Rough figures, taken from calculations and perturbed at random.

System: Mg on Zn's site next to interstitial O in InGaZnO4 (P2/m, an ordered alloy); functional: approximate HSE; pairing energy (> 0 is attractive) for neutral defects: about 0.46 eV.
For the charge-state transition level (+1/0) referenced to the VBM of the $\mathrm{As_{Si}}$–$\mathrm{F_{C}}$ pair in 4H-SiC, approximate HSE yields 2.63 eV.
For a system consisting of Ba0.5Ca0.5ZrO3/YScO3 on SrSnO3(001), the approximate dielectric-dependent hybrid + SOC hole barrier from Ba$_{0.5}$Ca$_{0.5}$ZrO$_{3}$ into YScO$_{3}$ is -0.75 eV.
With exchange and correlation described by approximate HSE, the charge-state transition level (0/−1) referenced to the VBM for the $\mathrm{Pd_{Si}}$–$\mathrm{H_{i}}$ pair in Si is 0.50 eV.
The pairing energy (> 0 is attractive) for ($\mathrm{Zn_{Cu}}$–$\mathrm{V_{Cu}}$) (q = 0) from $\mathrm{Zn_{Cu}}$ (q = +1) + $\mathrm{V_{Cu}}$ (q = -1) that approximate HSE assigns to Zn on Cu's site next to a vacancy of Cu in Cu2O (Pn-3m) is about 1.60 eV.
For a system consisting of the $\mathrm{Al_{Zr}}$–$\mathrm{N_{O}}$ pair in monoclinic ZrO$_{2}$, the approximate PBE0 pairing energy (> 0 is attractive) for ($\mathrm{Al_{Zr}}$–$\mathrm{N_{O}}$) (q = -2) from $\mathrm{Al_{Zr}}$ (q = -1) + $\mathrm{N_{O}}$ (q = -1) is 0.11 eV.
In the approximate r2SCAN+rVV10 description of monolayer GeSe on Ti(10-10) (remark: the sheet didn't stay whole), the unrelaxed work of separation W$_{sep}$ is 4.52 J m⁻².
Entry for the $\mathrm{Sb_{Si}}$–$\mathrm{Te_{Si}}$ pair in Si: approximate HSE pairing energy (> 0 is attractive) for neutral defects = about 1.05 eV.
In the approximate r²SCAN description of Al on Si's site next to F on C's site in 4H-SiC (P63mc), the pairing energy (> 0 is attractive) for ($\mathrm{Al_{Si}}$–$\mathrm{F_{C}}$) (q = +2) from $\mathrm{Al_{Si}}$ (q = -1) + $\mathrm{F_{C}}$ (q = +3) is 2.18 eV.
System: substitutional Pb on Ge or Si sites at the Si/Si$_{0.75}$Ge$_{0.25}$(001) heterointerface (1.66×10¹⁴/cm²) (remark: the alloy is an ordered stand-in); functional: approximate r²SCAN; ΔE$_{seg}$ (Si$_{0.75}$Ge$_{0.25}$ bulk → interface): -0.03 eV.
The impurity segregation energy from the bulk for a-Ni$_{0.50}$Ge$_{0.50}$/Ge contact sample #3 with Ge-site S in the film (site #2, neighbors 2 × Ni, 3 × Ge), according to approximate r2SCAN (VASP, relaxed, k points: 4), is about -1.8 eV.
